Surrogate-model predictions

formula, functional, remark, result
Nb3Te(110)/B6As(10-11) junction, ML-predicted r2SCAN+rVV10, this method failed a lab check: work of separation, work of interfacial separation 5.15 J/m^2
Fe(110) on HfO2(001) (baddeleyite structure), ML-predicted r2SCAN+rVV10, this method failed a lab check: a work of adhesion's change between two substrates, work of separation (WoS) 1.84 J/m^2
Nb2Se3(10-1)/Si(111) junction, ML-predicted r2SCAN+rVV10, this method failed a lab check: work of separation, work of interfacial separation 1.18 J/m^2
P-3m1 SnSe2(0001) on R-3m RbErO2(0001), ML-predicted r2SCAN+rVV10, -, work of interfacial separation 0.4 J/m^2
BaTiF6(10-10)/cubic C(100) junction, ML-predicted r2SCAN+rVV10, -, work of interfacial separation 0.38 J/m^2
Na(110)–Al2SiO5(101) interface, ML-predicted r2SCAN+rVV10, this method failed a lab check: a work of adhesion's change between two substrates, work of separation (WoS) 0.86 J/m^2
Pnma Ni2Si(100) on P-1 Ca2V2O7(101), ML-predicted r2SCAN+rVV10, this method failed a lab check: work of separation, work of interfacial separation 1.26 J/m^2
Pt2Si(100)/Mo3B2(100) junction, ML-predicted r2SCAN+rVV10, -, work of interfacial separation 3.9 J/m^2